Task: estimate the ML-DFT (LDA) result for NbC2 [Pnma].
Answer: shear modulus of elasticity 206 GPa

Task: estimate the ML-DFT-r2SCAN result for SrPr2Cd6PoO14 [Fm-3, no. 202].
Answer: shear modulus of elasticity 44 GPa

Q: What does ML-DFT-r2SCAN give for ScSbTe3 [R3m]?
A: The shear modulus of elasticity is 17 GPa.

Task: estimate the ML-DFT-r2SCAN result for Ho3Sc2Ga3O12 [Ia-3d].
Answer: shear modulus of elasticity 83 GPa

Q: What does ML-r²SCAN+rVV10 give for BaHfSb2 [R-3m]?
A: The shear modulus of elasticity is 31 GPa.

Task: estimate the ML-r²SCAN+rVV10 result for Cs3Lu8S12 [C2/m, no. 12].
Answer: shear modulus of elasticity 32 GPa

Task: estimate the ML-r²SCAN+rVV10 result for Ag3NbS4 [Cmcm, no. 63].
Answer: shear modulus of elasticity 10 GPa

Task: estimate the ML-DFT-r2SCAN result for Ca2ScAg3 [P4/mmm, no. 123].
Answer: shear modulus of elasticity 21 GPa

Task: estimate the ML-DFT-r2SCAN result for SbMnRh2InAs12 [Cm, no. 8].
Answer: shear modulus of elasticity 54 GPa

Task: estimate the ML-DFT-r2SCAN result for KAcTiO4 [P4/nmm, no. 129].
Answer: shear modulus of elasticity 48 GPa

Task: estimate the ML-DFT-r2SCAN result for Y2Ir4ScSn3 [P-4m2, no. 115].
Answer: shear modulus of elasticity 29 GPa

Q: What does ML-r²SCAN+U give for NiAsO3·2H2O [P21/c, no. 14]?
A: The shear modulus of elasticity is 33 GPa.

Task: estimate the ML-DFT-r2SCAN result for LiBiTe2 [R-3m, no. 166].
Answer: shear modulus of elasticity 19 GPa

Task: estimate the ML-DFT-r2SCAN result for TiSc4S4 [Cm, no. 8].
Answer: shear modulus of elasticity 63 GPa

Q: What does ML-r²SCAN+rVV10 give for Al6CrSbSe2S9 [P-1, no. 2]?
A: The shear modulus of elasticity is 20 GPa.

Task: estimate the ML-DFT-r2SCAN result for ZnAl6GeP8 [Cm, no. 8].
Answer: shear modulus of elasticity 51 GPa

Q: What does ML-DFT-r2SCAN give for MnNiAs2 [Pmn21, no. 31]?
A: The shear modulus of elasticity is 51 GPa.

Task: estimate the ML-DFT-r2SCAN result for CaLaTa2Al4Ni2 [Cm].
Answer: shear modulus of elasticity 57 GPa

Q: What does ML-r²SCAN+rVV10 give for Ca2InS3 [P-3m1, no. 164]?
A: The shear modulus of elasticity is 37 GPa.

Q: What does ML-DFT-r2SCAN give for CoRhGe [Pnma]?
A: The shear modulus of elasticity is 65 GPa.

Task: estimate the ML-DFT-r2SCAN result for ordered Ba0.5Ca0.5Si [Fm-3m, no. 225].
Answer: shear modulus of elasticity 27 GPa

Task: estimate the ML-r²SCAN+rVV10 result for ordered Zn0.5Hg0.5O [Pbcm, no. 57].
Answer: shear modulus of elasticity 19 GPa

Task: estimate the ML-DFT-r2SCAN result for SrAu3Rh2 [Pnma].
Answer: shear modulus of elasticity 40 GPa

Q: What does ML-DFT-r2SCAN give for NaPtP [P21/c, no. 14]?
A: The shear modulus of elasticity is 29 GPa.